Machine-learning estimates, not calculations

We ran ML-estimated r2SCAN+rVV10 on trigonal SiO$_{2}$(10$\bar{1}$0) on a CdSnAs$_{2}$(110) substrate and found that its separation work is 1.41 J/m2.

We ran ML-estimated r2SCAN+rVV10 on Fm-3m ScSb(100) on R-3m NaScO2(10-11) (remark: this method failed a lab check: work of separation) and found that its separation work is 0.84 J/m2.

We ran ML-estimated r2SCAN+rVV10 on β-W(111) on a KAuO$_{2}$(001) substrate (remark: this method failed a lab check: work of separation) and found that its separation work is 0.41 J/m2.

We ran ML-estimated r2SCAN+rVV10 on Ti$_{3}$B$_{4}$(001) on a ZrSi$_{2}$(001) substrate and found that its separation work is 3.19 J/m2.

When TaN(11$\bar{2}$0) [P$\bar{6}$2m] on a PmPo(100) substrate is calculated with ML-estimated r2SCAN+rVV10, the separation work is 1.82 J/m2.

We ran ML-estimated r2SCAN+rVV10 on cubic ZnS(110) on a RbNdSe$_{2}$(10$\bar{1}$4) substrate and found that its separation work is 0.36 J/m2.

When Ti$_{3}$AlN(100) on an InSe(0001) [P6$_{3}$/mmc] substrate is calculated with ML-estimated r2SCAN+rVV10 (remark: this method failed a lab check: work of separation), the separation work is 1.33 J/m2.

We ran ML-estimated r2SCAN+rVV10 on Y$_{5}$Ge$_{3}$(10$\bar{1}$0) on a cubic CdSe(110) substrate (remark: this method failed a lab check: work of separation) and found that its separation work is 1.94 J/m2.

When Pt$_{3}$Si(11$\bar{1}$) on a Cr$_{2}$O$_{3}$(01$\bar{1}$2) substrate is calculated with ML-estimated r2SCAN+rVV10 (remark: this method failed a lab check: work of separation), the separation work is 1.73 J/m2.

We ran ML-estimated r2SCAN+rVV10 on PdGe(111) on a CaO(100) substrate (remark: this method failed a lab check: work of separation) and found that its separation work is 1.02 J/m2.

We ran ML-estimated r2SCAN+rVV10 on Fm-3m ScS(100) on P-6m2 WC(10-11) and found that its separation work is 3 J/m2.

When ZnGa$_{2}$Se$_{4}$(001) on a SrHfO$_{3}$(101) substrate is calculated with ML-estimated r2SCAN+rVV10, the separation work is 1.35 J/m2.

When rhombohedral Ga$_{2}$O$_{3}$(01$\bar{1}$2) on a BaO$_{2}$(001) substrate is calculated with ML-estimated r2SCAN+rVV10, the separation work is 0.71 J/m2.

We ran ML-estimated r2SCAN+rVV10 on Cmcm Pd3Te2(010) on P4/mmm MnPd(101) and found that its separation work is 2.61 J/m2.

We ran ML-estimated r2SCAN+rVV10 on V$_{2}$C(110) on a ZrTe$_{3}$(001) substrate and found that its separation work is 2.68 J/m2.

When CuAu$_{3}$(100) on a Hf$_{3}$AlN(001) substrate is calculated with ML-estimated r2SCAN+rVV10, the separation work is 3.72 J/m2.